Machine-learning estimates, not calculations

{"compound": "TaTe4(100) (P4/mcc)/W(110) (Im-3m)", "method": "ML-estimated r2SCAN+rVV10", "work of separation W_sep [J/m²]": 2.1}
{"compound": "NbAs(103) (I4_1md)/Ca2Si(011) (Pnma)", "method": "ML-estimated r2SCAN+rVV10", "remark": "this method failed a lab check: work of separation", "work of separation W_sep [J/m²]": 1.7}
{"compound": "Pa(101) (I4/mmm)/LuPO4(110) (I4_1/amd)", "method": "ML-estimated r2SCAN+rVV10", "remark": "this method failed a lab check: work of separation", "work of separation W_sep [J/m²]": 1.52}
{"compound": "K2SiF6(111) (Fm-3m)/Nb2O5(100) (C2/c)", "method": "ML-estimated r2SCAN+rVV10", "work of separation W_sep [J/m²]": 0.33}
{"compound": "I4/mcm Ir3Si(101) on R-3c Ni3C(10-14)", "method": "ML-estimated r2SCAN+rVV10", "work of separation W_sep [J/m²]": 4.32}
{"compound": "P63/mmc Zn(10-10) on I41/amd Sn(101)", "method": "ML-estimated r2SCAN+rVV10", "work of separation W_sep [J/m²]": 1.05}
{"compound": "TbAs(100) (Fm-3m)/FeAl3Si2(001) (Pbcn)", "method": "ML-estimated r2SCAN+rVV10", "work of separation W_sep [J/m²]": 1.92}
{"compound": "HfTe3(001) (P2_1/m)/Ir(100) (Fm-3m)", "method": "ML-estimated r2SCAN+rVV10", "work of separation W_sep [J/m²]": 1.91}